* Al3Sr3N5 (P-1): ML-r2SCAN+SOC conduction band spin splitting parameter α_c 0.0000 eV Å
* K3AgS4Sn4N4 (P2_1/c): ML-r2SCAN+SOC conduction band spin splitting parameter α_c 0.0000 eV Å